Within an ML model of the study of adsorption in HSE06 (starting from r2SCAN's structures), the (001) face of Sr2Pt3AuBi4 (space group P-4m2) is found to have an energy of hydrogen adsorption with the Heyd–Scuseria–Ernzerhof (HSE06) functional of -0.13 eV.

Within an ML model of the study of adsorption in HSE06 (starting from r2SCAN's structures), the (100) face of RbHfAsSe (space group Pmmn) is found to have a HSE06 adsorption energy of NH3 of -0.74 eV.

The (111) face of FeRu10B3 (space group Fm-3m) was studied in ML-RPBE, where its adsorption energy of atomic nitrogen at the GGA-RPBE level equals -0.81 eV.

Within an ML model of the study of adsorption in HSE06 (starting from r2SCAN's structures), the (21-30) face of Y2Ta6Nb3In3Sn10 (space group P63mc) is found to have an energy of oxygen adsorption with the Heyd–Scuseria–Ernzerhof (HSE06) functional of -2.17 eV.

The (102) face of CaLa2InC (space group P4/mmm) was studied in ML-DFT-r2SCAN, where its r²SCAN ΔE_ads(S) equals -3.32 eV.

The (101) face of Ca4SnBi4 (space group Cmce) was studied in ML-RPBE, where its RPBE adsorption energy of CH3 equals 0.78 eV.

Within ML-RPBE, the (0001) face of Ni20Pt9 (space group P-3) is found to have a RPBE adsorption energy of CO of -1.19 eV.

Within ML-RPBE, the (001) surface of Zr3O2N (space group Immm) is found to have an adsorption energy of atomic oxygen at the GGA-RPBE level of -1.51 eV.

The (100) surface of Cu2CoGe (space group I213) was studied in an ML model of the study of adsorption in HSE06 (starting from r2SCAN's structures), where its energy of hydrogen adsorption with the Heyd–Scuseria–Ernzerhof (HSE06) functional equals -0.41 eV.

The (101) face of HfTi2Ge (space group Cmcm) was studied in an ML model of the study of adsorption in HSE06 (starting from r2SCAN's structures), where its energy of hydrogen adsorption with the Heyd–Scuseria–Ernzerhof (HSE06) functional equals -1.43 eV.

Within ML-RPBE, the (100) face of Cu2Ge (space group Pnma) is found to have an adsorption energy of atomic hydrogen at the GGA-RPBE level of 0.19 eV.

The (001) surface of ZrHfSn (space group P4/nmm) was studied in an ML model of the study of adsorption in HSE06 (starting from r2SCAN's structures), where its energy of hydrogen adsorption with the Heyd–Scuseria–Ernzerhof (HSE06) functional equals -0.02 eV.

Within ML-BEEF-vdW, on RPBE's structures, the (10-10) face of Ta3TiC2 (space group P63/mmc) is found to have an E_ads of CO (BEEF-vdW) of -2.67 eV.

Within an ML model of the study of adsorption in HSE06 (starting from r2SCAN's structures), the (11-2) face of La2MgMn2 (space group C2/c) is found to have an energy of fluorine adsorption with the Heyd–Scuseria–Ernzerhof (HSE06) functional of -2.65 eV.

The (111) face of UAs2 (space group Fm-3m) was studied in ML-DFT-r2SCAN, where its r2SCAN Ead(CO) equals -0.68 eV.

Within ML-RPBE, the (112) face of Cu8Ag (space group I4/mmm) is found to have an adsorption energy of atomic hydrogen at the GGA-RPBE level of -0.13 eV.

The (11-21) face of AcMo3Zn2 (space group P6/mmm) was studied in an ML model of the study of adsorption in HSE06+D4 (starting from r2SCAN's structures), where its hydrogen adsorption energy E_ads at the HSE06-D4 level equals -1.09 eV.

Within ML-DFT-r2SCAN, the (10-12) face of Ti2CoC3 (space group P-3m1) is found to have a r²SCAN ΔE_ads(H) of -0.70 eV.

The (20-1) surface of La9Y3Si16Ir8 (space group C2/m) was studied in ML-DFT-r2SCAN, where its r²SCAN ΔE_ads(O) equals -2.05 eV.

Within an ML model of the study of adsorption in HSE06 (starting from r2SCAN's structures), the (11-21) face of Al4C2SeS (space group P3m1) is found to have a HSE06 adsorption energy of CO of -1.32 eV.

Within ML-DFT-r2SCAN, the (010) surface of CrTiF7 (space group Imma) is found to have a r2SCAN Ead(OH) of 0.64 eV.

Within ML-DFT-r2SCAN, the (102) surface of Cd3HgTe4 (space group I-42m) is found to have a r2SCAN Ead(OH) of 1.12 eV.

The (001) face of Na3PdAs3 (space group C2/m) was studied in an ML model of the study of adsorption in HSE06+D4 (starting from r2SCAN's structures), where its hydrogen adsorption energy E_ads at the HSE06-D4 level equals 0.04 eV.

The (111) face of PtRh2Ge (space group Fm-3m) was studied in ML-RPBE, where its adsorption energy of atomic hydrogen at the GGA-RPBE level equals -0.30 eV.